compound & functional & remark & formation energy [eV/atom] \\
\hline
amorphous Hf81Ti11Si8 oxide & ML-r2SCAN+rVV10 & a learned potential made the glass & -3.62 \\
a-Si$_{0.65}$B$_{0.21}$Ge$_{0.14}$O$_{0.832}$N$_{0.709}$ & ML-r2SCAN+rVV10 & a learned potential made the glass & -1.79 \\
a-Si$_{0.67}$B$_{0.33}$O$_{1.223}$N$_{0.408}$ & ML-r2SCAN+rVV10 & a learned potential made the glass & -2.29 \\
amorphous Fe$_{70}$Co$_{15}$Mo$_{5}$B$_{10}$ alloy (at.%) & ML-r2SCAN & a learned potential made the glass & 0.10 \\
amorphous Ti38Te42S20 & ML-r2SCAN+rVV10 & a learned potential made the glass & -0.73 \\
a-(ZnO)$_{0.649}$(Ga$_{2}$O$_{3}$)$_{0.299}$(SnO$_{2}$)$_{0.052}$ & ML-r2SCAN+rVV10 & a learned potential made the glass & -1.79 \\
amorphous B74Sr26 oxide & ML-r2SCAN+rVV10 & a learned potential made the glass & -2.79 \\
a-(B$_{2}$O$_{3}$)$_{0.562}$(MgO)$_{0.266}$(HfO$_{2}$)$_{0.125}$(TeO$_{2}$)$_{0.047}$ & ML-r2SCAN+rVV10 & a learned potential made the glass & -2.68 \\
a-Ni$_{24}$Ta$_{8}$B$_{21}$N$_{47}$ (at.%) & ML-r2SCAN & a learned potential made the glass & -0.51 \\
a-W$_{13}$C$_{87}$ (at.%) & ML-r2SCAN & a learned potential made the glass & 0.36 \\
a-(P$_{2}$O$_{5}$)$_{0.543}$(La$_{2}$O$_{3}$)$_{0.181}$(TiO$_{2}$)$_{0.276}$ & ML-r2SCAN+rVV10 & a learned potential made the glass & -2.87 \\
a-(HfO$_{2}$)$_{0.537}$(La$_{2}$O$_{3}$)$_{0.143}$(SiO$_{2}$)$_{0.24}$(BaO)$_{0.08}$ & ML-r2SCAN+rVV10 & a learned potential made the glass & -3.58 \\
amorphous Fe62B12Ga13Zr13 & ML-r2SCAN & a learned potential made the glass & -0.03 \\
amorphous Si19Se64Te17 & ML-r2SCAN+rVV10 & a learned potential made the glass & -0.19 \\
a-Si$_{0.51}$B$_{0.49}$O$_{1.108}$N$_{0.431}$ & ML-r2SCAN+rVV10 & a learned potential made the glass & -2.19 \\
a-W$_{23}$Ni$_{22}$B$_{55}$ (at.%) & ML-r2SCAN & a learned potential made the glass & -0.03 \\